Estimates, from a fitted model

For each compound: ML-estimated volume per atom V₀ [Å³ per atom]; ML-estimated thermal conductivity [W/m·K]
H4PtC4P4O2 (C2/c, no. 15): 14.82 3.20
Rb2ZrI6: 42.6 0.501
Cs4Mo21Se24 (R-3, no. 148): 24.1 1.37
SrLu2S4: 23.4 2.17
SrMnS2O6: 14.03 1.64
GeAs2H14C5O2F4: 10.50 1.35
B5H6Cu2F2: 9.45 2.34
Ba2Hg3Pt7O14: 14.46 3.14
KAlIr4CuF18: 13.01 1.97
Pt2MgPb: 18.04 33.7
Ca2Co5BrO9: 11.99 2.96
Ba(HSeO3)2: 14.46 1.33
CeB2Pt2C (I4/mmm, no. 139): 13.19 14.9
AgWPO6: 12.73 1.67
Ba2S3F6: 19.36 1.13
CaZn0.0736Co0.8464Al0.16Si1.92O6: 11.15 3.60
Na2Pd: 23.1 89
CsRb2Li4B7O14: 12.53 1.75
Rb4EuI6: 47.5 0.73
Cs2TlAu3: 31.8 10.8
K24Mn3As2O6N12: 21.4 1.44
Rb3FeF7: 17.57 1.17
ZnNi2O4: 9.91 7.2
BaZnF5: 14.08 1.45